Compound; Functional; ΔG_seg at grain boundaries [eV]
hafnium in copper at 650 K; ML-DFT-r2SCAN; -0.84
In in Pd at 600 K; ML-DFT-r2SCAN; -0.10
gold in copper at 550 K; ML-DFT-r2SCAN; -0.33
oxygen in gold at 450 K; ML-DFT-r2SCAN; -0.41
Ga in Cu at 650 K; ML-DFT-r2SCAN; -0.23
gold in aluminum at 850 K; ML-DFT-r2SCAN; -0.43
sulfur in tantalum at 750 K; ML-DFT-r2SCAN; -2.31
technetium in cobalt at 650 K; ML-DFT-r2SCAN; -0.24
tellurium in copper at 800 K; ML-DFT-r2SCAN; -0.92
ruthenium in molybdenum at 800 K; ML-DFT-r2SCAN; -0.93
S in Al at 850 K; ML-DFT-r2SCAN; -1.02
palladium in tungsten at 900 K; ML-DFT-r2SCAN; -1.46
germanium in copper at 550 K; ML-DFT-r2SCAN; -0.39
fluorine in nickel at 500 K; ML-DFT-r2SCAN; -1.47
iridium in palladium at 550 K; ML-DFT-r2SCAN; -0.14
bromine in copper at 800 K; ML-DFT-r2SCAN; -1.10
barium in tantalum at 800 K; ML-DFT-r2SCAN; -1.67
Pb in Pt at 400 K; ML-DFT-r2SCAN; -0.62
magnesium in tantalum at 400 K; ML-DFT-r2SCAN; -0.64
Li in Cu at 650 K; ML-DFT-r2SCAN; -0.24
fluorine in nickel at 450 K; ML-DFT-r2SCAN; -1.48
carbon in nickel at 550 K; ML-DFT-r2SCAN; -0.82
Rh in Co at 450 K; ML-DFT-r2SCAN; -0.24
hydrogen in silver at 700 K; ML-DFT-r2SCAN; 0.01
platinum in titanium at 600 K; ML-DFT-r2SCAN; -0.42
C in Co at 550 K; ML-DFT-r2SCAN; -0.68
phosphorus in copper at 650 K; ML-DFT-r2SCAN; -0.85
B in Ti at 750 K; ML-DFT-r2SCAN; -0.35
Ti in Cu at 550 K; ML-DFT-r2SCAN; -0.44
nitrogen in nickel at 450 K; ML-DFT-r2SCAN; -0.91
technetium in copper at 650 K; ML-DFT-r2SCAN; -0.30
rhodium in nickel at 400 K; ML-DFT-r2SCAN; -0.27